These calculated values have been blurred a little, so none is exact

A complex of hafnium substituting for aluminum and hafnium substituting for aluminum in wurtzite AlN was studied in approximate HSE06, where its binding energy for all-neutral constituents equals 1.01 eV.

Within approximate HSE06, La substituting for Hf and the Ba_Hf substitutional defect side by side in monoclinic HfO2 [P21/c] (remark: the host may rearrange around Ba_Hf–La_Hf(-1)) is found to have a transition level above valence band (-1/-3) of 1.64 eV.